Estimated by a model fitted to DFT

Calculations on hexagonal sodium phosphide (0001) on a trigonal magnesium iodide (0001) substrate with ML-r2SCAN+rVV10 yield an ideal work of separation (W_sep) of 0.19 J m⁻².